Estimates, from a fitted model

For each compound: ML-estimated highest optical phonon frequency [cm⁻¹]; ML-estimated atomic volume [Å³/atom]; ML-estimated thermal conductivity [W m⁻¹ K⁻¹]
AgBC 1443 11.18 17
I4_1/amd CoO4V 910 11.26 5.9
GeSbSm 202 24.4 9
CsSbHClO7 2156 15.79 1.0
Ir4Mg3O12Sr 706 10.76 3.8
RuSnTe2 215 25.4 2.8
Cr2TiS8 503 19.92 2.3
Lu6Cu23 242 14.62 58